ML estimates for materials that may not exist:

an ML model of a dielectric-dependent hybrid + spin-orbit coupling gives the interface of AgTaO3 with Sr0.5Pb0.5TiO3, coherently strained to (001)-oriented KTaO3 (remark: this method failed a lab check) a valence-band edge of the first layer above that of the second layer of -0.45 eV.